Fe(110) on CeO2(111) (fluorite structure); ML-r2SCAN+rVV10 with HSE06 band edges; E_c − E_F at the interface 0.7 eV
Ga(010) on top of YOF(0001); ML-r2SCAN+rVV10 with HSE06 band edges; E_c − E_F at the interface 3.2 eV
Pb(111) on top of NaTaO₃(120); ML-r2SCAN+rVV10 with HSE06 band edges; E_c − E_F at the interface -0.1 eV
Cu₃Au(111) on top of KCl(110); ML-r2SCAN+rVV10 with HSE06 band edges; E_c − E_F at the interface 2.9 eV